Zn2AlAsN4 (#31)
functional: ML-DD-r²SCANH with spin-orbit coupling
E_g^dir − E_g (DD-r2SCANH): 0.002 eV

LiMgTaO4 (Cmcm)
functional: ML-DD-r²SCANH
E_g^dir − E_g (DD-r2SCANH): 0.078 eV

NaBaVNbO5N (P4mm)
functional: ML-DD-r²SCANH with spin-orbit coupling
E_g^dir − E_g (DD-r2SCANH): 0.638 eV

Y2Se2(CN2) (C2/c)
functional: ML-DD-r²SCANH with spin-orbit coupling
E_g^dir − E_g (DD-r2SCANH): 0.101 eV

ordered Mg0.5Cd0.5S (#115)
functional: ML-DD-r²SCANH with spin-orbit coupling
E_g^dir − E_g (DD-r2SCANH): 0.000 eV

CaYAgHgO4 (#10)
functional: ML-DD-r²SCANH with spin-orbit coupling
E_g^dir − E_g (DD-r2SCANH): 0.188 eV

K2TlInO4 (I-4)
functional: ML-DD-r²SCANH with spin-orbit coupling
E_g^dir − E_g (DD-r2SCANH): 0.011 eV

LaSc14Si21N43 (#167)
functional: ML-DD-r²SCANH
E_g^dir − E_g (DD-r2SCANH): 0.050 eV

Li2Sr2Sc2SiTeSb2 (P-3m1)
functional: ML-DD-r²SCANH with spin-orbit coupling
E_g^dir − E_g (DD-r2SCANH): 0.528 eV

BeGa2Se4 (#111)
functional: ML-DD-r²SCANH with spin-orbit coupling
E_g^dir − E_g (DD-r2SCANH): 0.003 eV

BeIn2Se4 (I-4)
functional: ML-DD-r²SCANH with spin-orbit coupling
E_g^dir − E_g (DD-r2SCANH): 0.000 eV

AgRhSe2 (#11)
functional: ML-DD-r²SCANH with spin-orbit coupling
E_g^dir − E_g (DD-r2SCANH): 0.393 eV

GaSbTe (#166)
functional: ML-DD-r²SCANH with spin-orbit coupling
E_g^dir − E_g (DD-r2SCANH): 0.098 eV

SrZnGe2O6 (#15)
functional: ML-DD-r²SCANH with spin-orbit coupling
E_g^dir − E_g (DD-r2SCANH): 0.104 eV

Sr4Ga6O13 (#217)
functional: ML-DD-r²SCANH
E_g^dir − E_g (DD-r2SCANH): 0.000 eV

RaAu2O4 (#88)
functional: ML-DD-r²SCANH with spin-orbit coupling
E_g^dir − E_g (DD-r2SCANH): 0.013 eV